ML-DFT (r2SCAN) predicts that Y₂NCl₃ (C2/m, #12) (temp. 300 K) has a lattice thermal conductivity of 4.0 W/(m K).
ML-DFT (r2SCAN) gives C₁₄H₁₄N₄S₂ (P2₁/c, #14) (temp. 300 K) a lattice thermal conductivity of 1.61 W/(m K).